# Learned estimates of DFT results for materials that may not exist (not simulated directly)

Within ML-r2SCAN+rVV10, Cs1 Na1 Re1 S4 (#11) is found to have a P(EF) of 100 %.

Cu5 Ir1 Sr6 (#65) was studied in ML-r2SCAN meta-GGA, where its volume-specific absorption cross-section σ_abs/V of a small sphere in H₂O (700–1350 nm) equals 9.4 μm²/μm³.

La2RuZn6 (C2/m) was studied in ML-r2SCAN meta-GGA, where its average acoustic velocity equals 1.99 km s⁻¹.

O6 Ru1 Se1 Sr1 (#149) was studied in ML-r2SCAN meta-GGA, where its effective mass of electrons in the (001) plane equals 9.1 m0.